ML estimates for possibly hypothetical materials.

Task: estimate the ML-DFT (r2SCAN) result for Ca1 Ir5 Nd2 Pd10 Sc12 (space group P4/mmm, No. 123).
Answer: ρλ figure of merit along the worst transport axis 25.5 ×10⁻¹⁶ Ω m²

Q: What does ML-r2SCAN+rVV10 give for Ba3 Cl2 Ge1 (space group C2/m, No. 12)?
A: The frequency of the highest longitudinal optical (LO) mode at the Γ point is 199 cm⁻¹.

Task: estimate the ML-DFT (r2SCAN) result for a neutral Co vacancy in V2CoZn (space group F-43m) (Co-rich).
Answer: formation energy before relaxation 1.72 eV

Task: estimate the ML-r2SCAN+rVV10 result for B1 Mg1 Rb1 Se2 (space group Cmme, No. 67) (at 300 K).
Answer: lattice thermal diffusivity αL 0.73 mm²/s